Predictions of a model fitted to DFT for possibly hypothetical materials (not simulated directly)

formula & symmetry & system & method & diffusion energy barrier [eV] \\
\hline
SnLu$_{2}$O$_{4}$ & No. 87 & vacancy-mediated tin self-diffusion, ion charge: 2, path: the easiest & ML-r2SCAN+U on a learned potential's paths & 1.38 \\
Mg$_{2}$SeS & No. 26 & S$_{\mathrm{i}}$ diffusion, path: the easiest & ML-r2SCAN+rVV10 on a learned potential's paths & 0.56 \\
Zn$_{4}$Te$_{3}$O & No. 215 & O$_{\mathrm{i}}$ diffusion, path: the easiest & ML-HSE06 on a learned potential's paths & 0.92 \\
Pb5Bi2S8 & P-3m1 & S migration by the interstitial mechanism, path: the easiest & ML-HSE06 on a learned potential's paths & 0.74 \\
FeMn$_{2}$ & No. 189 & vacancy-mediated iron self-diffusion, path: the easiest & ML-r2SCAN on a learned potential's paths & 0.97 \\
Zn$_{3}$Ge & No. 221 & Zn$_{\mathrm{i}}$ diffusion, path: the easiest & ML-r2SCAN on a learned potential's paths & 0.01 \\
Sc$_{3}$PN & No. 63 & vacancy-mediated nitrogen self-diffusion, path: the easiest & ML-r2SCAN on a learned potential's paths & 3.18 \\
Sn$_{2}$InSb$_{3}$ & No. 139 & vacancy-mediated indium self-diffusion, path: the easiest & ML-r2SCAN+rVV10 on a learned potential's paths & 1.01 \\
melilite-type CoSr$_{2}$Ge$_{2}$O$_{7}$ & - & Sr$_{\mathrm{i}}$ diffusion, ion charge: 2, path: the easiest & ML-HSE06 on a learned potential's paths & 0.67 \\
Ga$_{3}$InP$_{4}$ & No. 215 & Ga$_{\mathrm{i}}$ diffusion, ion charge: 3, path: the easiest & ML-HSE06 on a learned potential's paths & 1.09 \\
Cu$_{3}$V & No. 115 & Cu$_{\mathrm{i}}$ diffusion, path: the easiest & ML-r2SCAN on a learned potential's paths & 0.01 \\
CaSr$_{2}$Si$_{2}$O$_{7}$ & No. 113 & vacancy-mediated oxygen self-diffusion, ion charge: -2, path: the easiest & ML-r2SCAN on a learned potential's paths & 0.67 \\
Nb$_{5}$Sc$_{4}$ & No. 55 & vacancy-mediated scandium self-diffusion, path: the easiest & ML-r2SCAN on a learned potential's paths & 0.54 \\
HgZn7Se4S4 & P-42m & Hg migration by the interstitial mechanism, charge: 1, path: the easiest & ML-r2SCAN on a learned potential's paths & 0.44 \\
Mn$_{2}$Ra$_{2}$OSe$_{2}$F$_{2}$ & No. 139 & vacancy-mediated radium self-diffusion, ion charge: 2, path: the easiest & ML-r2SCAN on a learned potential's paths & 1.71 \\
In$_{2}$P$_{2}$S$_{6}$ & No. 7 & S$_{\mathrm{i}}$ diffusion, path: the easiest & ML-HSE06 on a learned potential's paths & 0.55 \\
NbZn2 & Fddd & Zn migration by the vacancy mechanism, path: the easiest & ML-r2SCAN on a learned potential's paths & 0.44 \\
LuLi$_{3}$Br$_{6}$ & No. 5 & Lu$_{\mathrm{i}}$ diffusion, ion charge: 1, path: the easiest & ML-r2SCAN+rVV10 on a learned potential's paths & 1.27 \\
CaSe$_{2}$FeP$_{3}$O$_{12}$ & No. 74 & Ca$_{\mathrm{i}}$ diffusion, ion charge: 2, path: the easiest & ML-r2SCAN+U on a learned potential's paths & 0.40 \\
Co2Ge & Fm-3m & Co migration by the vacancy mechanism, charge: 2, path: the easiest & ML-r2SCAN on a learned potential's paths & 1.10 \\
YN & No. 225 & Y$_{\mathrm{i}}$ diffusion, ion charge: 3, path: the easiest & ML-r2SCAN on a learned potential's paths & 1.29 \\
Ta$_{2}$CuBa$_{3}$O$_{9}$ & No. 194 & Ba$_{\mathrm{i}}$ diffusion, ion charge: 2, path: the easiest & ML-HSE06 on a learned potential's paths & 0.92 \\
K$_{3}$CsSb$_{4}$Te$_{4}$Se$_{4}$ & No. 2 & vacancy-mediated potassium self-diffusion, ion charge: 2, path: the easiest & ML-r2SCAN on a learned potential's paths & 0.59 \\
Ti$_{2}$CaO$_{4}$ & No. 63 & O$_{\mathrm{i}}$ diffusion, ion charge: -2, path: the easiest & ML-r2SCAN+U on a learned potential's paths & 0.36 \\